Values estimated by a neural network for real and hypothetical materials (not calculations):

Task: estimate the ML-r2SCAN+rVV10 result for non-crystalline aluminum silicon oxynitride (Si/(Al+Si) = 0.13, N/(N+O) = 0.11) (remark: a learned potential made the glass).
Answer: material density 3.1 g/cm3

Task: estimate the ML-r2SCAN+rVV10 result for non-crystalline Zn0.36Si0.32Ti0.17Al0.15O1.57 (remark: a learned potential made the glass).
Answer: material density 3.6 g/cm3

Task: estimate the ML-r2SCAN+rVV10 result for amorphous Sb33Se67 (remark: a learned potential made the glass).
Answer: material density 5.1 g/cm3

Task: estimate the ML-r2SCAN+rVV10 result for non-crystalline Si0.37Se0.25Ca0.21Ge0.17 (remark: a learned potential made the glass).
Answer: material density 3.5 g/cm3